Estimates for ideal, clean interfaces

| Crystal | Functional | Remark | Work of separation [J/m²] |
|---|---|---|---|
| P2/c GdTaO4(010) on R-3m SmSI(0001) | estimated r2SCAN+rVV10 | - | 0.3 |
| Pbcn V2C(110) on P42/nmc ZrO2(100) | estimated r2SCAN+rVV10 | this method failed a lab check: work of separation | 3.3 |